Please note that all values here are machine-learned estimates of the indicated method's results, not actual calculations or measurements. Some random noise has been added.

With ML-r2SCAN+rVV10, the work of separation for Au(001) on NaF(001) with 0.92 ML of phosphorus where the two meet (remark: this method failed a lab check: a work of adhesion's change between two substrates) is 0.43 J/m2.
The ML-r²SCAN functional places the relaxed work of separation for an interface holding silicon impurities at 6.2e14 cm⁻² between Sn(100) and B-terminated ZrB$_{2}$(0001) (remark: not checked against measurements) at about 0.8 J/m2.
In the ML-r2SCAN+rVV10 description of the Bi(0001)-on-polar orthorhombic hafnia-type HfO$_{2}$(110) interface carrying fluorine at 11.6 atoms per nm² (remark: this method failed a lab check: a work of adhesion's change between two substrates), the relaxed separation work is 1.35 J/m2.
In this work, the relaxed work of separation for Ru(0001) on Zr-terminated ZrB$_{2}$(0001) with a sheet density of 6.4e14 fluorine atoms per cm² where the two meet (remark: this method has passed no lab check, and failed one on pairs that react) at the ML-r2SCAN+rVV10 level is 1.39 J/m2.
For reference, the ML-r2SCAN+rVV10 work of separation (relaxed, with the impurity staying on whichever surface gives the lower energy) for Mo(110) deposited over 3.3e14 fluorine atoms per square centimetre on tetragonal zirconia-type ZrO$_{2}$(001) (remark: this method failed a lab check: a work of adhesion's change between two substrates) is about 2.2 J/m2.
Within ML-r²SCAN, the impurity-modified work of separation for the Ru(0001)/MgO(110) interface after the addition of 0.45 ML of boron (remark: not checked against measurements) comes to 3.0 J/m2.
The work of separation after relaxation for an interface holding 0.88 ML of titanium between Ca(001) and ScB$_{2}$(10$\bar{1}$1) (remark: not checked against measurements), according to ML-r²SCAN, is about 1.3 J/m2.
